* Pd3YPt2Sb4 [Fm-3m]: ML-r²SCAN+rVV10 shear modulus 21.0 GPa
* interface between HfMo2 and AlGaN2(000-1): ML-r²SCAN with HSE06 band edges (remark: this method failed a lab check) E_c − E_F at the interface 1.20 eV
* interface between HfSi and AlN(0001): ML-r²SCAN with HSE06 band edges (remark: this method failed a lab check) E_c − E_F at the interface 2.54 eV
* YF3(010) (β-YF3 structure)/Al(111) interface: ML-r²SCAN+rVV10 (remark: this method failed a lab check) W_sep 0.26 J/m^2
* bilayer SbS2: ML-r²SCAN+rVV10 (remark: this method failed a lab check) work of separation W_sep 0.318 J/m^2
* ZnRa3Te4 [Pnma], neutral radium vacancy (V_Ra), Ra-rich: ML-r2SCAN E_form 5.52 eV
* thio-LISICON Li4GeS4: ML-B3LYP ε_s 8.9
* Li4Sn3S8 [R-3m], (01-12) surface: ML-r2SCAN surface energy per unit area 0.35 J/m^2
* CdxMg1−xS (x = 0.75)–HgxZn1−xS (x = 0.25) heterointerface, strained to InP (110): ML-HSE06 + spin-orbit coupling (remark: this method failed a lab check) CBO (second layer relative to the first layer) -0.33 eV
* amorphous silicon lanthanum oxide (La/(Si+La) = 0.02): ML-HSE06 (remark: a learned potential made the glass) estimated electronic band gap taking tail states into account 6.26 eV
* InScMgBr6 [P312]: ML-r²SCAN+rVV10 ΔH_f -1.57 eV/atom
* amorphous silicon lanthanum oxide (La/(Si+La) = 0.14): ML-r2SCAN (remark: a learned potential made the glass) estimated electronic band gap taking tail states into account 4.60 eV
* interface between LuB2 and SiGe(110): ML-r²SCAN with HSE06 band edges (remark: this method failed a lab check) E_c − E_F at the interface 0.66 eV
* Sc2Ca2As2S5O5 [P2_1], at 300 K: ML-r2SCAN monoisotopic lattice thermal conductivity 1.04 W/(m K)
* Ga3AlSi4Te4 [P1], bromine replacing tellurium (Br_Te): ML-HSE06 (remark: further charges may be stable) ε(+1/0) − E_v 1.21 eV
* Cd2Sr4BrO4F3 [P-3m1]: ML-r2SCAN hole effective mass m_h* 4.0 m0
* SnK6Ge2H18 [Pmmn], at 300 K: ML-r2SCAN monoisotopic lattice thermal conductivity 0.87 W/(m K)
* KPO3 [P21/c], Ba on K's site, in the growth that favours it most: ML-r²SCAN with HSE06 band edges (remark: further charges may be stable) midgap formation energy 0.05 eV
* Ge5Si11 [P1], magnesium replacing germanium (Mg_Ge): ML-r²SCAN with HSE06 band edges (remark: further charges may be stable) acceptor ionization energy (0/-1) 0.14 eV
* GaAs/In0.8125Ga0.1875As0.8125Sb0.1875 on InAs(001): ML-HSE06 + spin-orbit coupling (remark: this method failed a lab check) VBO (first layer relative to the second layer) 0.14 eV
* AuInS2 [P2/c], In on Au's site: ML-HSE06 (remark: further charges may be stable) acceptor ionization energy (0/-1) 1.52 eV
* CdZnGeS4 [I-4]: ML-r2SCAN (remark: without LO-TO splitting) maximum zone-center phonon frequency (no LO-TO splitting) 383 cm-1
* Ca2BaTe3 [Immm]: ML-r²SCAN and r²SCAN+rVV10 high-frequency dielectric constant 5.73
* (010) KSbO2 surface [C2/c], from the bulk band edges: ML-r2SCAN VBM depth below vacuum 3.91 eV